However they are worded, all statements below give machine-learned estimates of the named method's results, not calculations or measurements. Some random noise has been added.

The ML-predicted HSE06 number for the binding energy (neutral pair relative to its separate neutral parts, positive if bound) of the nearest-neighbour pair of interstitial Na and one Ta atom in an interstitial position in anatase TiO2 is 0.1 eV.
System: the C_Se substitutional defect and a single Sb atom replacing Se in adjacent positions in the WSe2 (P63/mmc) lattice; functional: ML-predicted HSE06; pair binding energy (energy of the isolated neutral defects minus that of the neutral pair): 0.3 eV.
Checked the ML-predicted HSE06 neutral-pair binding energy (positive when the pair is more stable than its separate neutral parts) for bulk 2H-WS2 in which a vacancy on the S sublattice has captured the Ru_i defect and got 1.8 eV.
The predicted neutral-state binding energy for zircon, ZrSiO4 with Na at a site normally held by Zr sitting right next to the Be_Si substitutional defect, using ML-predicted HSE06, is 1.5 eV.
ML-predicted HSE06 puts the pair dissociation energy (energy needed to split the neutral pair into isolated neutral defects) for substitutional Ca on the Zn site and an interstitial Co atom on neighbouring sites in ZnS (F-43m) at about 0.4 eV.
Entry for one Mo atom in place of a host Al atom as a nearest neighbour of a vacant As site in zinc-blende AlAs: ML-predicted HSE06 pair binding energy (neutral charge states, negative if unbound) = 0.85 eV.
The defect-pair binding energy (all species neutral, positive for attraction) obtained with ML-predicted HSE06 for the 1NN complex of P at a site normally held by O with Be occupying one In site in bixbyite In2O3 is 2.25 eV.
ML-predicted HSE06 pair binding energy (energy of the isolated neutral defects minus that of the neutral pair) for Na substituting for Te and substitutional C on the Mo site on neighbouring sites in monolayer MoTe2: 2.0 eV.
For an interstitial Co atom next to an interstitial O atom in zinc-blende ZnS, the neutral-pair binding energy (positive when the pair is more stable than its separate neutral parts) expected from ML-predicted HSE06 is 2.79 eV.
For the H_i defect adjacent to a single Na interstitial in bulk 2H-MoS2, the ML-predicted HSE06 binding energy (neutral pair relative to its separate neutral parts, positive if bound) is 1.4 eV.
For a system consisting of the nearest-neighbour pair of substitutional vanadium on the Al site and one Zn atom in place of a host Al atom in zinc-blende AlAs, the ML-predicted HSE06 defect binding energy (pair and separate parts all uncharged, positive means bound) is 1.6 eV.
Applied to one Fe atom in place of a host Ga atom and Mn occupying one Ga site in adjacent positions in the Ga2O3 lattice, ML-predicted HSE06 gives the defect-pair binding energy (all species neutral, positive for attraction) as about 0.90 eV.
Within the ML-predicted HSE06 approximation, the binding energy (energy released when two neutral defects form a neutral pair) for Hf on the Zr sublattice as a nearest neighbour of the N_O substitutional defect in ZrO2 (P21/c) takes the value 0.22 eV.
Property: pair binding strength (energy by which the neutral pair lies below its separate neutral constituents); system: Sc at an interstitial site immediately neighbouring one Mo atom in an interstitial position in In0.5Ga0.5As, with In and Ga in alternate (001) planes (the real alloy is mostly random); ML-predicted HSE06 value: 0.9 eV.
ML-predicted HSE06 binding energy (separated minus paired, all defects neutral) for interstitial Ni and F at an interstitial site side by side in monoclinic HfO2: 4.4 eV.
The neutral-pair binding energy that ML-predicted HSE06 assigns to a complex of B on the Zn sublattice and the O_S substitutional defect at nearest-neighbour separation in ZnS is about 1.5 eV.
